Machine-learning estimates, not calculations

R32 Ni3S2(10-11) on Pmmn Cu3Ge(001) by ML-estimated r²SCAN+rVV10 => ideal work of separation 1.6 J/m^2
film of P-4m2 AlInP2(001) [zincblende (100)] on I4/mmm strontium orthotitanate (001) by ML-estimated r²SCAN+rVV10 => ideal work of separation 1.1 J/m^2